Machine-learning estimates, not calculations

Calculations on Ba2Nb5O9(001)/BaPd(111) with ML-r2SCAN+rVV10 yield a work of separation W_sep of 1.71 J/m^2.